All results below come from a machine-learned surrogate that estimates what the named method would give; none is a calculation or measurement. Some random noise has been added.

Note on a single F atom replacing Se and Cr substituting for W on neighbouring sites in monolayer WSe2: pair binding energy (neutral charge states, negative if unbound) with estimated HSE06 is 1.8 eV.
[estimated HSE06] The association energy (energy released on pairing, with all species neutral) for Li occupying one Ge site and substitutional O on the Ge site on neighbouring sites in SiGe, ordered as zinc blende (the real alloy is random) is 2.5 eV.
Property: neutral-pair binding energy; system: an interstitial Na atom with Ti at an interstitial site as its nearest neighbour in germanium; estimated HSE06 value: 0.7 eV.
For reference, the estimated HSE06 binding energy (energy released when two neutral defects form a neutral pair) for one Sc atom in place of a host Si atom as a nearest neighbour of Co at an interstitial site in SiGe, ordered as zinc blende (the real alloy is random) is 1.3 eV.
Modelling the Ge-on-W substitution paired with a single Al adatom at nearest-neighbour distance in monolayer WSe2 with estimated HSE06, one finds that the binding energy (drop in energy from two distant neutral defects to one neutral pair) is 3.35 eV.
